Machine-learning estimates (not simulated directly):

Crystal  Space group  Case  Method  Remark  Result
NbInLi2O6  R3, no. 146  (0001) surface  ML-r2SCAN  -  surface energy 0.67 J/m²
W3YLaO12  C2/c, no. 15  V_Y migration, ion charge: 3, path: the easiest  ML-r2SCAN on a learned potential's paths  -  migration barrier 2.55 eV
CsScP2O7  P21  -  ML-DD-RSH-CAM with spin-orbit coupling  -  estimated band gap 9.74 eV
Au3BiO6  C2/m, no. 12  -  ML-r2SCANh  -  static permittivity 20.2
Pm-3m YZn(100) covered by P6_3/mmc Ti2InN(0001), coincidence cell 3  -  -  ML-r2SCAN+rVV10  this method failed a lab check  work of separation 3.58 J/m²
PtRh5Cr6  Immm, no. 71  -  ML-r2SCAN  -  plasma frequency 4.11 eV
Sr3B2O6  R-3c, no. 167  -  ML-r2SCANh  -  electronic permittivity 2.84
HgF2  Pnma, no. 62  -  ML-r2SCAN  -  static permittivity 13.1